{"formula": "P42/mnm MgF2(100) on Pn-3m Cu2O(110)", "xc": "ML-r2SCAN+rVV10 with HSE06 band edges", "valence offset (film less substrate) [eV]": -5.90}
{"formula": "rhombohedral RbLuS2(10-14) on top of orthorhombic ZnGeN2(010)", "xc": "ML-r2SCAN+rVV10 with HSE06 band edges", "valence offset (film less substrate) [eV]": 0.29}
{"formula": "orthorhombic SrHfO3(010) on top of tetragonal Cu2CdSiTe4(103)", "xc": "ML-r2SCAN+rVV10 with HSE06 band edges", "valence offset (film less substrate) [eV]": -2.49}
{"formula": "half-Heusler YNiSb(110) on top of tetragonal KGa3(110)", "xc": "ML-r2SCAN+rVV10 with HSE06 band edges", "valence offset (film less substrate) [eV]": -0.04}